Within ML-DFT (r2SCAN), a neutral Ni vacancy in Co3Ni4Pt2 (Immm) (Ni-rich) is found to have a defect formation energy of 1.43 eV.
Within ML-r²SCAN with HSE06 band edges, Si(110) covered by Ca3Au (remark: this method failed a lab check) is found to have an electron barrier of 0.49 eV.
Within ML-DFT (r2SCAN), Pb3P2O8 (No. 166) is found to have a hole mass of 1.75 m_e.
LaFeSb (lanthanum iron antimonide) (No. 216) was studied in ML-r²SCAN, quasi-harmonic to first order, where its mean linear thermal expansion at 300 K by r2SCAN equals 14.6 10⁻⁶/K.
Sc2O3–B2O3–HfO2 glass (60.2 mol% Sc2O3, 16.8 mol% B2O3, 23 mol% HfO2) was studied in ML-r²SCAN with HSE06's shift (remark: a learned potential made the glass; this method failed a lab check), where its predicted Tauc gap equals 5.55 eV.
Within ML-r²SCAN+rVV10, Cs3Se6Sb (No. 76) is found to have a predicted band gap of 1.67 eV.
A neutral O vacancy in La2O3 (C2/m) (O-rich) was studied in ML-DFT (r2SCAN), where its defect formation energy equals 6.54 eV.
Within ML-DFT (r2SCAN), FeRu/SiO2 (remark: a learned potential made the glass) is found to have a unrelaxed work of separation of 0.94 J/m².
Within ML-DFT (r2SCAN), a neutral Hf vacancy in HfPtGe (F-43m) (Hf-rich) is found to have a defect formation energy of 5.03 eV.
Within ML-r²SCAN+D3, Si21Se79 glass (at.%) (remark: a learned potential made the glass) is found to have a predicted gap without tail states of 1.97 eV.
Cs3MgMnI8 (P4mm) was studied in ML-r²SCAN+U+rVV10, where its plasma frequency equals 0.95 eV.
hexagonal TaS2(0001) on tetragonal MgSiAs2(110) was studied in ML-r²SCAN+rVV10 with HSE06 band edges (remark: this method failed a lab check), where its electron barrier equals 1.16 eV.
MgGa2Cu2 intermetallic (No. 127) was studied in ML-DFT (r2SCAN), where its shear modulus equals 38.8 GPa.
Gd2TaO5 (P63/mmc) was studied in ML-DFT (r2SCAN), where its bulk modulus equals 154 GPa.
A (001) slab of CaAs7 (calcium arsenide) (No. 14) (from the bulk band edges) was studied in ML-hybrid DFT (HSE06), where its ionization potential equals 4.77 eV.
CsLuH4 (P4/nmm) was studied in ML-DFT (r2SCAN), where its energy of formation equals -0.47 eV per atom.
Within ML-HSE06 + spin-orbit coupling, the junction between GaSb and InxAl1−xSb (x = 0.75) on InP(001) (remark: this method failed a lab check) is found to have an electron barrier from the first layer into the second of -0.24 eV.
A (101) slab of WNb2Ge3 (tungsten niobium germanide) (No. 51) was studied in ML-DFT (r2SCAN), where its work function equals 4.49 eV.
ScHf2ZrN5 (scandium hafnium zirconium nitride) (No. 65) was studied in ML-DFT (r2SCAN), where its shear modulus equals 133 GPa.
Within ML-DFT (r2SCAN), a (112) slab of Ba2Ca6Al3In7 intermetallic (No. 115) is found to have a surface energy of 0.68 J/m².
Within ML-r²SCAN with HSE06's shift, ZrO2–La2O3–HfO2–Al2O3 glass (45.5 mol% ZrO2, 18 mol% La2O3, 34.7 mol% HfO2, 1.8 mol% Al2O3) (remark: a learned potential made the glass; this method failed a lab check) is found to have a predicted Tauc gap of 5.30 eV.
Mn3Ga2Cr12S24 (manganese gallium chromium sulfide) (No. 119) was studied in ML-DFT (r2SCAN), where its energy of formation equals -1.05 eV per atom.
Within ML-r²SCAN with HSE06 band edges, ZrAg on AlAs(001) (remark: this method failed a lab check) is found to have an electron barrier of 0.64 eV.
Within ML-r²SCAN+D3, amorphous Si17Ge9Te58Se16 (remark: a learned potential made the glass) is found to have a predicted gap without tail states of 1.20 eV.
AgAlP2Cl6 in bilayer form was studied in ML-r²SCAN+rVV10 (remark: this method failed a lab check), where its work of separation equals 0.179 J/m².
CaGa2AlON3 (No. 62) was studied in ML-DFT (r2SCAN), where its static permittivity equals 11.6.
the Ca2MgTeO6 (10-1) surface (No. 12) was studied in ML-DFT (r2SCAN), where its ionization potential equals 5.84 eV.
Ga2O3–MgO–Y2O3 glass (29.3 mol% Ga2O3, 49.6 mol% MgO, 21.1 mol% Y2O3) was studied in ML-DFT (r2SCAN) (remark: a learned potential made the glass), where its formation energy equals -2.83 eV/atom.
Within an ML model of a dielectric-dependent hybrid + spin-orbit coupling, K0.5Ag0.5NbO3/KNbO3 on PbZr0.25Sn0.75O3(001) (remark: this method failed a lab check) is found to have an electron barrier from the first layer into the second of -0.11 eV.
A dilute Bi solute in Sn (I41/amd) was studied in ML-DFT (r2SCAN), where its heat of solution from its element equals 0.23 eV.
amorphous SiO2/HfO2 with a mixed-oxide dipole layer (50% Ca, 50% Li) was studied in ML-DFT (r2SCAN) (remark: a learned potential made the glass; this method failed a lab check; the HfO2 is largely crystalline), where its threshold shift equals -0.865 V.
Within ML-r²SCAN+rVV10, Ta2O5-Nb2O5 glass (molar ratio 57:43) (remark: a learned potential made the glass) is found to have a Young's modulus of 78 GPa.